Surrogate-model predictions for known or invented materials:

Compound	Symmetry	Functional	Imaginary dielectric function ε_2 (interband only) at 1.5 eV
orthorhombic La2PtAu	Amm2	ML-r²SCAN	15
La3AlN	Pm-3m	ML-r²SCAN	31
tetragonal BaSrNbIrO5	I4/mmm	ML-r²SCAN	0.7
tetragonal MgSn4	I4/mmm	ML-r²SCAN	25
trigonal Hf2Sc9SnW	P3121	ML-r²SCAN	26
tetragonal Nb5V10LiB4	P4/m	ML-r²SCAN	32
orthorhombic TaZn3Fe9W	Imma	ML-r²SCAN	33
orthorhombic Ce5Ag2N2	Cmmm	ML-r2SCAN+rVV10	20
Zr2Re3Os	R-3	ML-r²SCAN	43
Y3Mg4Zn33	I-42m	ML-r²SCAN	43
CsHg3F9	P6/mmm	ML-r²SCAN	0.32
monoclinic La2TaLi3Cu4	C2	ML-r²SCAN	26
rhombohedral Zn2Ga3Ir6	R-3m	ML-r²SCAN	18
ZrRh4Ge2	P42/mnm	ML-r²SCAN	35
triclinic Y4CSeSO	P-1	ML-r²SCAN	6
monoclinic Au8InTl2	C2/m	ML-r²SCAN	24
monoclinic La2CuSi2	C2/m	ML-r²SCAN	19
ZrScZn	Pnma	ML-r²SCAN	26
cubic Ba4YHf3O12	Im-3m	ML-r²SCAN	0.23
tetragonal Ti3Mn2Ir	P4/mmm	ML-r²SCAN	28
La2P4ScAl3	P-4m2	ML-r²SCAN	14
Y6Si3Sn9Ru	P4/mbm	ML-r²SCAN	25
orthorhombic Y2SiP	Cmcm	ML-r2SCAN+rVV10	10
monoclinic SrLa2Ga6	C2/m	ML-r²SCAN	23